ML-r²SCAN+rVV10 gives Ba6PdP2N (space group P21/c) an estimated VBM–CBM gap of 0.00 eV. ML-PBEsol predicts that RbMg3AlTe5 (space group P213) has an estimated VBM–CBM gap of 2.19 eV. ML-r²SCAN+rVV10 predicts that Ti2Ta2SmLaN8 (space group No. 4) (remark: 4f levels left out) has an estimated VBM–CBM gap of 0.76 eV. ML-r²SCAN+D4 gives Pt3Ti (space group No. 11) an estimated VBM–CBM gap of 0.00 eV. ML-r2SCAN gives Ca15AlO16 (space group No. 139) an estimated VBM–CBM gap of 0.00 eV. ML-r2SCAN predicts that Ag4Au (space group No. 5) has an estimated VBM–CBM gap of 0.00 eV. ML-r2SCAN predicts that TaNb7In7Rh (space group I-4) has an estimated VBM–CBM gap of 0.00 eV. ML-r²SCAN+rVV10 gives Cs2CdBr3Cl (space group C2/m) an estimated VBM–CBM gap of 3.78 eV. ML-r2SCAN gives ordered TlCd0.5Zn0.5F3 (space group No. 123) an estimated VBM–CBM gap of 3.99 eV. ML-r2SCAN predicts that ZrHf5ON4 (space group No. 8) has an estimated VBM–CBM gap of 0.00 eV. ML-r2SCAN gives V3La2NaK2O12 (space group No. 15) an estimated VBM–CBM gap of 3.95 eV. ML-r2SCAN predicts that Mg16Hf7TaO32 (space group C2/m) has an estimated VBM–CBM gap of 0.68 eV.